amorphous titanium germanium tantalum oxide (Ge/(Ti+Ge+Ta) = 0.3, Ta/(Ti+Ge+Ta) = 0.12) | ML-r²SCAN+rVV10 (remark: a learned potential made the glass) | Young's modulus 91 GPa
amorphous Co-Nb-Fe alloy (14 at.% Nb and 11 at.% Fe, balance Co) | ML-DFT-r2SCAN (remark: a learned potential made the glass; the modulus is about 15% above a fully relaxed glass's) | Young's modulus 159 GPa